Estimates, from a fitted model

Each compound, then its ML-estimated C_44 [gigapascals]
InAsS4 | 19.4
B₁₂Ti | 263
IrMgSm₄ | 23.7
ClMnNb₂ | 46.0
Li₃O₁₄Ta₃V₂ | 48.9
Hf₀.₅Zr₀.₅ | 44.8
Ba₂Br₁₀Li₂Si | 9.5
Ge₃Mg₃O₁₂Sc₂ | 77
Y4Zr2CS11 | 39.7
Sn₀.₈Hf₀.₂S₂ | 14.4
Ca₅Eu₂S₆Se | 31.3
CuSr | 6.6
Fd-3m HfNb₂ | 21.9
Br₆IKRb₂S | 6.9
Fe₀.₅₅Ni₀.₄₅ | 107
ScSb0.99P0.01 | 28.1
In₀.₅Ga₀.₅NO₀.₀₅₂ | 69
Cd₂ClI₅Sr | 8.3
Pd0.98Cu0.02F2 | 26.1
AlCu2S | 44.9
CaFI | 13.2
Hf₀.₇₈Y₀.₂₂O₁.₉₀₉ | 83
Cu₃Gd₅ | 17.6
CMo | 246
Br₄Na₂Ni | 8.7
Cu₃Ga | 74
EuS0.96Cu0.04 | 27.2
Cl₃In | 6.5
Fe1.56Ti1.44O4 | 53
Co₀.₃₂Pt₀.₆₈ | 102
Mn₃Pt₂₄Y | 92
Hf₀.₃Zr₀.₇C | 168